Estimates for ideal, clean interfaces

| formula | theory | remark | result |
|---|---|---|---|
| NdCd(100) grown on B6As(10-11) | ML-r²SCAN+rVV10 | this method failed a lab check: work of separation | ideal work of separation (W_sep) 3.31 J/m2 |
| HfRu(111) grown on hexagonal Co(0001) | ML-r²SCAN+rVV10 | - | ideal work of separation (W_sep) 3.95 J/m2 |
| NiGe(101) grown on AuSn4(001) | ML-r²SCAN+rVV10 | - | ideal work of separation (W_sep) 1.55 J/m2 |
| Nb2B3(010) grown on MoGe2(001) | ML-r²SCAN+rVV10 | - | ideal work of separation (W_sep) 4.19 J/m2 |
| Y2BiO2(001) grown on RuAl(100) | ML-r²SCAN+rVV10 | - | ideal work of separation (W_sep) 3.28 J/m2 |
| Ta2Ni(110) grown on wurtzite CuI(10-10) | ML-r²SCAN+rVV10 | this method failed a lab check: work of separation | ideal work of separation (W_sep) 2.59 J/m2 |
| Zr(0001) deposited on KCl(001) | ML-r²SCAN+rVV10 | this method failed a lab check: a work of adhesion's change between two substrates | separation work 0.6 J/m2 |
| Pt(111) grown on hexagonal ZnS(0001)A [4H polytype] | ML-r²SCAN+rVV10 | this method failed a lab check: work of separation | ideal work of separation (W_sep) 2.2 J/m2 |
| Hf5Te4(100) grown on La2TiO5(001) | ML-r²SCAN+rVV10 | this method failed a lab check: work of separation | ideal work of separation (W_sep) 1.73 J/m2 |
| Ag3AsS4(010) grown on Ag2BaSnS4(010) | ML-r²SCAN+rVV10 | - | ideal work of separation (W_sep) 0.44 J/m2 |
| Ca2Pt3O8(0001) grown on 6H SiC(0001)B | ML-r²SCAN+rVV10 | - | ideal work of separation (W_sep) 2.74 J/m2 |
| Fm-3m Ag(100) on Pnma Ni2Si(101) | ML-r²SCAN+rVV10 | - | ideal work of separation (W_sep) 2.52 J/m2 |
| I4/mmm In(001) on Pnma TiSi(210) | ML-r²SCAN+rVV10 | - | ideal work of separation (W_sep) 1.47 J/m2 |
| VN(100) grown on BaB2Se6(001) | ML-r²SCAN+rVV10 | this method failed a lab check: work of separation | ideal work of separation (W_sep) 0.55 J/m2 |
| Nb5N6(10-10) grown on ZrS(001) | ML-r²SCAN+rVV10 | - | ideal work of separation (W_sep) 2.01 J/m2 |
| NiAl(110) grown on Th2N2Te(101) | ML-r²SCAN+rVV10 | this method failed a lab check: work of separation | ideal work of separation (W_sep) 1.16 J/m2 |
| HfIr3(111) grown on Ti5Al2C3(0001) | ML-r²SCAN+rVV10 | - | ideal work of separation (W_sep) 5.63 J/m2 |
| rhombohedral InSe(0001) grown on MnTe(0001) | ML-r²SCAN+rVV10 | - | ideal work of separation (W_sep) 0.29 J/m2 |
| Nb2AlC(0001) grown on TiB2(10-12) | ML-r²SCAN+rVV10 | - | ideal work of separation (W_sep) 4.52 J/m2 |
| SrN2O6(100) grown on NaMgF3(101) | ML-r²SCAN+rVV10 | - | ideal work of separation (W_sep) 0.66 J/m2 |
| V2C(111) grown on Mn2Au(001) | ML-r²SCAN+rVV10 | - | ideal work of separation (W_sep) 4.08 J/m2 |
| P-3m1 HfTe2(0001) on Fd-3m LuRh2(111) | ML-r²SCAN+rVV10 | - | ideal work of separation (W_sep) 1.48 J/m2 |
| NbC(100) grown on ZnF2(100) | ML-r²SCAN+rVV10 | this method failed a lab check: work of separation | ideal work of separation (W_sep) 1.26 J/m2 |
| Mo3Si(110) grown on Zr2Si(211) | ML-r²SCAN+rVV10 | - | ideal work of separation (W_sep) 4.17 J/m2 |